monoclinic La2Co2Al (C2/c, No. 15) by ML-r2SCAN => ρλ along the worst axis 41.7 ×10⁻¹⁶ Ω m²
orthorhombic HfPt6Zn5 (Cmmm, No. 65) by ML-r2SCAN => ρλ along the worst axis 31.1 ×10⁻¹⁶ Ω m²